Estimates, from a fitted model

Columns: ML-estimated highest phonon frequency [cm⁻¹]; ML-estimated nanoindentation hardness [HV]; ML-estimated melting point [K]
Gd2GeO5: 820, 655, 2097
EuAsO3: 690, 609, 1390
Cs2CdAgBiI8: 160, 74, 721
Gd2Co6Ge3: 320, 699, 1556
CsSrO3: 820, 257, 1196
KRbSO4: 1100, 116, 1038
Tl6As2SCl2O9: 980, 118, 802
K2GeCl6 (P-3m1): 350, 93, 710